Within ML-r2SCAN+rVV10, C4H10Hg2O6P2 in #14 is found to have a G of 9 GPa. Within an ML model of a dielectric-dependent hybrid with spin–orbit coupling, the β-Ga1.5Al0.5O3/β-Al0.75In0.5Ga0.75O3 interface, pseudomorphic on β-Al1.5Ga0.5O3(010) (remark: this method failed a lab check) is found to have a valence band offset (first layer relative to the second layer) of -0.1 eV. Within ML-DFT (r2SCAN), B4 Rh4 Tb1 in #137 is found to have a bulk modulus of 244 GPa. the CdS/In0.6875Al0.125Ga0.1875As interface, pseudomorphic on ZnTe(001) was studied in ML-HSE06 with spin–orbit coupling (remark: this method failed a lab check), where its valence band offset (first layer relative to the second layer) equals -1.2 eV. glassy Ta-In-Ca-O (cation ratio Ta:In:Ca = 41:35:24) was studied in ML-r2SCAN+rVV10 (remark: a learned potential made the glass), where its gravimetric density equals 6.7 g/cm^3. Within ML-r2SCAN+rVV10, Ba1 Cu4 Sr3 in #156 is found to have a plasma energy ħω_p of 3.1 eV. Within ML-DFT (r2SCAN), calcium pyroselenite (CaSe2O5) in #14 (T = 300 K) is found to have a lattice thermal conductivity κ_pure of isotopically pure material of 1.2 W/(m·K). the (100) La1 N2 Sr1 surface in #12 was studied in ML-DFT (r2SCAN), where its surface energy equals 0.6 J/m². (NH4)2MgCl5·H2O in Pnma was studied in ML-hybrid DFT (HSE06), where its predicted band gap equals 6.0 eV. Within ML-hybrid DFT (HSE06), C12H32S2Si4 in #2 is found to have a predicted band gap of 5.2 eV. Within ML-DFT (r2SCAN), crystalline Ta deposited on a-HfSiO4 (remark: a learned potential made the glass; this method failed a lab check) is found to have a metal gate effective work function of 4.1 eV. Within ML-DFT (r2SCAN), paired Al-on-W and W-on-Al antisites in Al2 Au9 W1 in #123 (charge: 0) is found to have a defect formation energy E_form of a closely spaced antisite pair of -0.1 eV. Within ML-r2SCAN+rVV10, tetragonal ZrAl3 (001)/cubic HoTe (100) (remark: this method failed a lab check) is found to have a work of separation W_sep of 1.6 J/m². Within ML-DD-RSH-CAM with spin-orbit coupling, Cr4 Ga1 Na1 S6 Te2 in #2 is found to have a predicted band gap of 1.5 eV. LaTeCl in Pnma was studied in ML-DFT (r2SCAN), where its r2SCAN electronic dielectric constant equals 7.4. Within ML-DFT (r2SCAN), the (110) Mg32 O15 S1 Se16 surface in #82 is found to have a surface energy of 0.8 J/m². Within an ML model of the study of a defect (r2SCAN, against HSE06's band edges), Ho incorporated on the Rh sublattice (Ho_Rh) in O6 Rh1 Sc3 in #148 (remark: further charges may be stable) is found to have a mid-gap defect formation energy in the most favourable chemical-potential limit of 0.6 eV. the (021) Bi1 I1 O2 Sr1 surface in #63 was studied in ML-DFT (r2SCAN), where its valence band maximum below the vacuum level equals 5.4 eV. A dilute Ti solute in Nb in Im-3m was studied in ML-DFT (r2SCAN), where its solution enthalpy referenced to the pure solute element equals 0.2 eV. Within ML-r2SCAN+U, Cs2V4Ni2Mo4O23 in P21 is found to have an electron effective mass m* of 24 mₑ. Ba1 Ga1 Ni1 in #62 was studied in ML-DFT (r2SCAN), where its plasma energy ħω_p equals 2.7 eV. ZrIn2Sn2O7 in P1 was studied in ML-r2SCAN, quasi-harmonic to first order, where its r2SCAN-calculated average linear thermal expansivity at T = 300 K equals 7 ×10⁻⁶ K⁻¹. Within ML-r2SCAN with HSE06's shift, amorphous Nb64Ti36 oxide (remark: a learned potential made the glass; this method failed a lab check) is found to have a predicted Tauc band gap of 4.1 eV. Within ML-DFT (r2SCAN), a (100)-oriented surface of tribarium silicate (Ba3SiO5) in #140 (from the bulk band edges) is found to have a valence band maximum below the vacuum level of 2.6 eV. Within ML-r2SCAN with HSE06 band edges, F incorporated on the O sublattice (F_O) in Mn1 O1 Se1 in #14 (remark: further charges may be stable) is found to have an E(+/0) - E_VBM of 0.5 eV. the (113) Ag6 Ir1 O8 S1 surface in #42 was studied in ML-DFT (r2SCAN), where its valence band maximum below the vacuum level equals 5.5 eV. Within ML-DFT (r2SCAN), Cu2 In2 Pd1 Pt1 Zr2 in #115 is found to have a plasma energy ħω_p of 3.4 eV. Within ML-r2SCAN with HSE06 band edges, Au3In on GaAs(110) (remark: this method failed a lab check) is found to have a Schottky barrier height for electrons of 0.9 eV. Au1 I4 K1 O12 in #2 was studied in ML-r2SCANh, where its ΔH_f equals -0.4 eV atom⁻¹. Within ML-r2SCAN+rVV10 with HSE06 band edges, monolayer GaTe on a Cu3Au (111) electrode (remark: this method failed a lab check) is found to have a Schottky barrier height for electrons of 0.6 eV. Within ML-hybrid DFT (HSE06), F on Se's site in Ag2CdGeSe4 in I-42m (remark: further charges may be stable) is found to have an E(+/0) - E_VBM of 0.8 eV. the (100) Au1 Zn14 surface in #136 was studied in ML-DFT (r2SCAN), where its surface energy equals 0.8 J/m².